Machine-learning estimates.

We ran ML-r2SCAN meta-GGA on Se2Be2P3 (C2/m) (at 300 K) and found that its κ_lat without phonon-isotope scattering is 23.1 W/(m·K).
We ran ML-r2SCAN meta-GGA on Co₃Ru on top of a-HfO₂ (remark: a learned potential made the glass) and found that its work of adhesion W_ad for rigid separation is 2.06 J/m^2.
When the InₓGa₁₋ₓP (x = 0.6875)/InₓAl₁₋ₓAs (x = 0.5625) heterojunction (substrate: InP(001)) is calculated with ML-HSE06+SOC (remark: this method failed a lab check), the ΔE_c (second layer relative to the first layer) is 0.07 eV.
We ran ML-r²SCAN+rVV10 on the (111) surface of GdIrGa3 (Pm-3m) and found that its surface energy γ is 1.62 J/m^2.
When the (10-10) surface of Ga5O6N (P63mc) (from the bulk band edges) is calculated with ML-r2SCAN meta-GGA, the E_vac − E_VBM is 7.40 eV.
When a Te atom occupying a Bi lattice site (TeBi) in half-Heusler ZrCoBi is calculated with ML-HSE06 hybrid DFT (remark: further charges may be stable), the (1+/0) CTL above the VBM is 1.29 eV.
When a (211)-oriented surface of cubic KTe (dipotassium ditelluride) (Fm3̄m) is calculated with ML-r²SCAN+rVV10, the surface energy γ is 0.27 J/m^2.
When amorphous Ti61Nb35Ta4 oxide is calculated with ML-r²SCAN+rVV10 (remark: a learned potential made the glass), the density (d) is 4.35 g/cm³.
When Fe₃Si on top of a-HfO₂ is calculated with ML-r2SCAN meta-GGA (remark: a learned potential made the glass; this method failed a lab check), the effective metal work function is 4.17 eV.
When a (101)-oriented surface of tetragonal magnesium mercury cadmium selenide (MgHgCd₂Se₄) (I4̄2m) (from the bulk band edges) is calculated with ML-r²SCAN+rVV10, the E_vac − E_VBM is 6.19 eV.
When trigonal samarium iron molybdenum oxide (Sm₁₈FeMo₅O₃₆) (P3̄) is calculated with ML-r²SCAN+U, the bulk elastic modulus is 152 GPa.
When amorphous Al₂O₃-ZnO-SiO₂-HfO₂ (28.6 mol% SiO₂, 19 mol% Al₂O₃ and 16.7 mol% HfO₂, balance ZnO) is calculated with ML-r²SCAN+rVV10 (remark: a learned potential made the glass), the E is 107 GPa.
We ran ML-r²SCAN+rVV10 with HSE06 band edges on monolayer GeS on Ag(100) (remark: this method failed a lab check) and found that its n-SBH is 0.78 eV.
We ran ML-r2SCAN meta-GGA on orthorhombic Ti-Zn-Fe-Pd compound Ti₉Zn₄FePd₃ (Pna2₁) and found that its shear modulus μ is 50 GPa.
When orthorhombic calcium tin selenide (Ca₃SnSe₄) (Cmmm) is calculated with ML-HSE06 hybrid DFT, the predicted band gap is 2.39 eV.
When tetragonal KHfBe₄Cu₈P₂ (P4/nmm) is calculated with ML-r2SCAN meta-GGA, the shear modulus μ is 42.0 GPa.
When amorphous Si69Al26Sc5 oxynitride with 35% N is calculated with an ML model of a learned potential, the mass per unit volume is 2.74 g/cm³.
We ran ML-HSE06 hybrid DFT on monoclinic lanthanum bismuth oxide (La₃BiO₆) (C2/m) and found that its predicted band gap is 3.68 eV.
We ran ML-RPBE on the (118) surface of Mg5Al11 (I-4m2) and found that its E_ad of N using RPBE is -1.03 eV.
When an amorphous SiO₂/HfO₂ stack with an oxide layer whose cations are 75% zirconium and 25% magnesium is calculated with ML-r2SCAN meta-GGA (remark: a learned potential made the glass; this method failed a lab check; the HfO2 is largely crystalline), the V_t shift is -0.137 V.
We ran ML-r2SCAN meta-GGA on a (111)-oriented surface of cubic radium ytterbium plutonium oxide (Ra₂YbPuO₆) (Fm3̄m) and found that its E_vac − E_VBM is 3.22 eV.
We ran ML-HSE06 hybrid DFT on rhombohedral beryllium niobium oxide (BeNb₂O₆) (R3) and found that its predicted band gap is 4.67 eV.
When amorphous As56Ga8Se28Te8 is calculated with ML-r²SCAN+D3 (remark: a learned potential made the glass), the predicted electronic band gap ignoring tail states is 1.36 eV.
When hexagonal Ni₂SbTe (P6̄m2) is calculated with ML-r²SCAN, quasi-harmonic to first order, the α_V/3 at 300 K (r2SCAN) is 14.3 ×10⁻⁶ K⁻¹.